Neural-network predictions for materials that may not exist

compound, space group, case, functional, remark, result
half-Heusler PtTiSb, -, "neutral V_Pt center, Pt-rich", ML-DFT-r2SCAN, -, energy of formation 1.61 eV
V4TiO12, "C2, monoclinic", "neutral Vac_O center, O-rich", ML-DFT-r2SCAN, -, energy of formation 2.55 eV
NiAs2/Si (110), -, -, ML-r2SCAN with HSE06 band edges, this method failed a lab check, Schottky barrier to the conduction band 0.56 eV
Sr2PbO4 (strontium orthoplumbate), "Cmmm, orthorhombic", -, ML-GW (G0W0@r2SCAN), -, estimated E_g 3.17 eV
In5IrTh, "P4/mmm, tetragonal", -, ML-DFT-r2SCAN, -, bulk modulus K 90 GPa
AgAl24O36, P2/m, -, ML-DFT-r2SCAN, -, effective hole mass 12.7 m_e
(010)-oriented Al7BiAg8Se8S8 surface, "P1, triclinic", -, ML-DFT-r2SCAN, -, surface formation energy 0.39 J/m2
(110)-oriented Ge2Rh3 surface, "Im-3m, cubic", -, ML-RPBE, -, C adsorption energy (RPBE) 2.65 eV
In2Ba4O2Se5, "P4/mbm, tetragonal", "Li_i center, in the growth that favours it most", ML-r2SCAN+rVV10 with HSE06 band edges, further charges may be stable, formation energy with the Fermi level at midgap 0.44 eV
Al2TiO5 (dialuminium titanium pentaoxide), "Cmc2_1, orthorhombic", "(100) face, from the bulk band edges", ML-DFT-r2SCAN, -, ionisation energy 7.08 eV
TiInAgS3, "Cmmm, orthorhombic", -, ML-r2SCAN+rVV10, -, estimated E_g 0.00 eV
GaNaGeS4, "I-4, tetragonal", "neutral V_S center, S-rich", ML-r2SCAN+rVV10, -, energy of formation 1.98 eV
Mg (0001)/ZnO (10−10) (wurtzite structure), -, -, ML-r2SCAN+rVV10, this method failed a lab check, work of separation 1.65 J/m2
K0.5Ag0.5NbO3/SrSnO3 on a (001) Ba0.5Ca0.5TiO3 substrate, -, -, an ML model of a dielectric-dependent hybrid + spin-orbit coupling, this method failed a lab check, E_v(K0.5Ag0.5NbO3) - E_v(SrSnO3) 1.13 eV
Ga3Be2As3Se2, "R3m, rhombohedral", -, ML-DFT-r2SCAN, -, G 48.2 GPa
LaInBi3, P21/m, -, ML-r2SCAN+rVV10, -, estimated E_g 0.00 eV
TiSn3Pb4O12, "P2_1/c, monoclinic", -, ML-DFT-r2SCAN, -, high-frequency dielectric constant 5.79
Cs2Cd3Ti3O10, C2/c, -, ML-DFT-HSE06, -, estimated E_g 4.48 eV
amorphous SiO2/HfO2 interface modified by an oxide layer of 75 at.% Sr and 25 at.% Al on a cation basis, -, -, ML-DFT-r2SCAN, a learned potential made the glass; this method failed a lab check; the HfO2 is largely crystalline, Vth change -0.889 V
K2LaAcO4, C2/c, -, ML-DFT-r2SCAN, -, formation enthalpy -2.83 eV per atom
Mg2YLaAs2O2, "P4mm, tetragonal", -, ML-DFT-r2SCAN, -, static ε_r 22.1
BaHf0.25Ti0.75O3/Ca0.5Pb0.5Hf0.5Ge0.5O3 on a (001) LaInO3 substrate, -, -, an ML model of a dielectric-dependent hybrid + spin-orbit coupling, this method failed a lab check, E_c(Ca0.5Pb0.5Hf0.5Ge0.5O3) - E_c(BaHf0.25Ti0.75O3) 1.84 eV
"orthorhombic YBO3 (100) grown on orthorhombic PdP2O6 (010), fit 2", -, -, ML-r2SCAN+rVV10 with HSE06 band edges, -, E_v(YBO3) - E_v(PdP2O6) 0.93 eV
Cs2AuBi, P21/m, "interstitial Cs, in the growth that favours it most", ML-r2SCAN with HSE06 band edges, further charges may be stable, formation energy with the Fermi level at midgap 1.05 eV